Task: estimate the ML model of the study of adsorption in HSE06 (starting from r²SCAN's structures) result for a (010)-oriented Sr$_{2}$BeP$_{2}$ surface (Ibam).
Answer: HSE06 ΔE$_{ads}$(O) 0.16 eV